Machine-learning estimates, not calculations

Fe on Ga's site next to Ti on Ga's site in β-Ga2O3 (space group C2/m) was studied in ML-predicted HSE06 (remark: shallow levels aren't counted), where its (0/-1) CTL above the VBM equals 4.04 eV.